Estimates, from a fitted model

Columns: ML-estimated Debye temperature [kelvins]; ML-estimated enthalpy of formation [eV/atom]
SrPPt1.5Pd1.5: 198 -0.86
Rb0.83Al0.98Ga0.014Si1.17: 286 -0.20
NaCo2Te3: 189 -0.38
Cd0.55Fe0.45Te: 170 -0.30
CaTlF3: 263 -3.18
Ti3Al0.6Ga0.4 [P6_3/mmc]: 467 -0.30
Ca4.95Eu0.05Sb3: 249 -1.11
Zr0.88Ti0.12Zn2: 338 -0.38
Zn5O3: 347 -1.19
GeRuH: 421 -0.16
Ni2BPt3: 281 -0.18
Ni6Mo6Si: 476 -0.22
Ti2.94Hf0.06SiC2: 770 -0.91
CrAs2 (chromium diarsenide): 431 -0.22
ScTl: 197 -0.43
Ba3Si2: 181 -0.47
Cs5Al3P4: 167 -0.64
Ba0.85Ir3.97Ni0.03As12: 304 -0.54
SrPd1.11Ge2.89 [I4/mmm]: 269 -0.57
PrGa2Pd5: 278 -0.78
LaFe4Al12: 500 -0.33
HoInRh4: 273 -0.54
ZnAgSb: 190 -0.07
Mn2Ir2O7: 445 -1.37
CaHg2Rh: 188 -0.43
TbIr2P2: 287 -1.05
Mo0.76Co0.24: 406 0.00
YCd2O4: 362 -2.25
GeSb: 218 -0.02
PrFeGe3: 302 -0.52
TaCo1.96SiRu0.04: 380 -0.51
Cs6Tl5Cl19: 126 -1.52